Estimates, from a fitted model

For each compound: ML-estimated photoelectric work function [electron-volts]; ML-estimated energy of formation [eV per atom]; ML-estimated linear thermal expansivity [10⁻⁶/K]; ML-estimated highest phonon frequency [cm^-1]
Zr0.4Hf0.6C0.91: 4.0, -1.1, 6.9, 580
Pd₀.₇Au₀.₃: 5.2, -0.06, 12.5, 201
LiInSi: 3.9, -0.21, 15.0, 297
KIn₄Au₉: 3.9, -0.21, 20.0, 176
Tm₂Te₃ (thulium(III) telluride): 4.6, -1.5, 11.9, 158
Ce₀.₉₄La₀.₀₆B₆.₂: 2.6, -0.55, 5.9, 1279
PNCl₁.₂H₀.₈: 4.8, -0.45, 30.7, 2364
YbSi6: 4.4, -0.19, 7.9, 473
Ni₅Se₈ (P6₃/mmc, #194): 5.3, -0.32, 14.2, 257
Hf0.51Ta0.49B: 4.1, -0.9, 5.7, 672
La₀.₅Ce₀.₅B₅.₈₆: 2.4, -0.56, 5.7, 1240
Pd₀.₆Pt₀.₄S₂: 5.2, -0.33, 6.9, 385
Cr₂SiS₄: 5.2, -0.9, 13.2, 556
ZrGe₃: 4.5, -0.53, 12.3, 252
IrSbAs: 4.9, -0.48, 7.4, 293
Hg₂SiO₄ (Fddd, #70): 5.6, -1.6, 11.3, 952